Neural-network predictions for real and hypothetical materials (not simulated directly):

| Formula | Functional | Remark | Effective work function of the metal on the dielectric [eV] |
|---|---|---|---|
| crystalline IrMo on amorphous ZrO2 with 2 O/nm² between them | ML-DFT-r2SCAN | a learned potential made the glass; this method failed a lab check | 4.5 |